Calculated results with some random noise added

Q: What does approximate HSE06 give for the W_Hf-V_Hf pair in monoclinic HfO2 (P21/c) (remark: W_Hf–v_Hf can rearrange into a lower defect; v_Hf(-4) may not be converged)?
A: The binding energy of the pair in charge state -2 is 2.55 eV.